Ru (0001)/BeAl2O4 (101) (olivine type) by ML-r²SCAN+rVV10 with HSE06 band edges → n-type Schottky barrier 4.71 eV
Re (10-10)/single-layer α-In2Se3 (octahedral In down) by ML-r²SCAN+rVV10 → work per unit area to rigidly separate the interface 4.57 J/m²
Ru13Rh3 in P-3, (01-11) surface by ML-RPBE → energy of hydrogen adsorption with the revised Perdew–Burke–Ernzerhof (RPBE) functional -0.53 eV
TiN(001) on SnO2(100) (rutile structure) by ML-r²SCAN+rVV10 with HSE06 band edges → n-type Schottky barrier -0.66 eV
orthorhombic InSn2S4 in Cmmm, (100) surface plane by ML-r²SCAN+rVV10 → vacuum work function 4.90 eV
monoclinic MgZnSi2O6 in C2/c, (100) surface plane, from the bulk band edges by ML-r²SCAN → E_vac − E_VBM 6.67 eV
Mo (110)/single-layer HfSe2 by ML-r²SCAN+rVV10 with HSE06 band edges (remark: this method failed a lab check) → n-type Schottky barrier 0.22 eV
CdTe (110) (F-43m) on a Ca3AsSb (001) (Pnma) substrate, lattice match 2 by ML-r²SCAN+rVV10 (remark: this method failed a lab check) → work of separation 0.91 J/m²
NiO in F-43m, neutral O vacancy, O-rich by ML-r²SCAN → E_form 3.65 eV
largely disordered ScTa/amorphous Al2O3 by ML-r²SCAN (remark: a learned potential made the glass) → unrelaxed Wad 4.54 J/m²
Co3O4 (110) (Fd-3m)/KBr (110) (Fm-3m) heterojunction by ML-r²SCAN+rVV10 with HSE06 band edges → VBO (film relative to the substrate) 1.02 eV
KNbO3/LaLu0.5Al0.5O3 heterojunction, coherently strained to (001)-oriented SrTiO3 by an ML model of a dielectric-dependent hybrid+SOC (remark: this method failed a lab check) → VBO (first layer relative to the second layer) -0.30 eV
orthorhombic CaSc2S4 in Pnma, chlorine dopant on a sulfur site (ClS) by ML-r²SCAN with HSE06 band edges (remark: further charges may be stable) → (+/0) thermodynamic transition level above the valence band edge 2.23 eV
rhombohedral Ca2Mn2Ni3Ag3Pt in R-3m by ML-r²SCAN → compression modulus 93 GPa
amorphous magnesium silicon strontium titanium oxynitride (Mg0.4Si0.38Sr0.19Ti0.03O1.025N0.256) by an ML model of a learned potential → density 3.24 g cm⁻³
monoclinic LiPuTcPbBr10 in Pc by ML-r²SCAN+rVV10 → estimated energy gap 0.82 eV